Estimated by a model fitted to DFT

{"formula": "beta-Ga2O3", "case": "1NN complex of the K-on-Ga substitution with interstitial C", "xc": "surrogate HSE06", "remark": "shallow levels aren't counted", "energy of the +2/+1 transition above the valence band top [eV]": 0.78}